ML-r²SCAN with HSE06 band edges gives Cl$_{\mathrm{O}}$ in rhombohedral Lu$_{6}$WO$_{12}$ in R$\bar{3}$ (growth conditions giving the lowest defect formation energy) (remark: further charges may be stable) a formation energy with Fermi level in mid gap of 1.08 eV.
ML-DFT (r2SCAN) predicts that tetragonal Ti$_{2}$V$_{2}$Pd in I4/mmm has a plasma frequency of 3.48 eV.
ML-r²SCAN+rVV10 with HSE06 band edges predicts that the single-layer Bi$_{2}$Te$_{3}$/ZrSiS interface (remark: this method failed a lab check) has an electron barrier of -0.26 eV.
ML-r²SCAN+rVV10 gives EuGeS3 in I41/amd a shear modulus of 22.6 GPa.
ML-r²SCAN+rVV10 predicts that Pm-3m NbRh3(100) on Immm CsS(011) (remark: this method failed a lab check) has a work of separation of 1.57 J/m².
ML-r²SCAN+U gives orthorhombic Sc$_{2}$Tl$_{2}$Se$_{3}$SO$_{16}$ in Pmc2$_{1}$ (remark: without LO-TO splitting) a highest zone-center phonon frequency of 1100 cm⁻¹.
ML-hybrid DFT (HSE06) predicts that CaNd2Te4 in C2/m (remark: 4f levels left out) has a predicted band gap of 1.46 eV.
an ML model of a dielectric-dependent hybrid + SOC gives the AgNbO$_{3}$/KNbO$_{3}$ interface grown on KNb$_{0.25}$Sb$_{0.75}$O$_{3}$(001) (remark: this method failed a lab check) a hole barrier from the first layer into the second of 0.69 eV.
ML-r²SCAN on a learned potential's paths gives V$_{\mathrm{Ba}}$ migration in monoclinic Ba$_{3}$Si$_{4}$Au$_{7}$ in C2 (path: the easiest) a migration barrier of 1.21 eV.
ML-DFT (r2SCAN) predicts that N in Ta at 700 K has a free energy of segregation to grain boundaries of -1.27 eV.
ML-r²SCAN+rVV10 gives AgMg(110) on a diamond-structured C(110) substrate (remark: this method failed a lab check) a work of separation of 2.71 J/m².
ML-r²SCAN+rVV10 with HSE06 band edges gives the orthorhombic Cu₃Sn(100)/orthorhombic LaCrO₃(110) interface (remark: this method failed a lab check) an electron barrier of 2.15 eV.
ML-r²SCAN with hybrid band edges predicts that amorphous Nb0.9Sc0.1O1.75N0.44 on 4H-SiC (remark: a learned potential made the glass; this method failed a lab check) has an electron barrier of -0.60 eV.
ML-DFT (r2SCAN) gives orthorhombic AcTaO$_{4}$ in Pna2$_{1}$ a shear modulus of 70 GPa.
ML-DFT (r2SCAN) predicts that the (10$\bar{1}$) surface plane of monoclinic MnRu$_{2}$ in C2/m has a work function of 4.43 eV.
ML-DFT (r2SCAN) gives the (001) surface plane of orthorhombic BaNb$_{2}$O$_{6}$ in Pmc2$_{1}$ a surface energy of 0.90 J/m².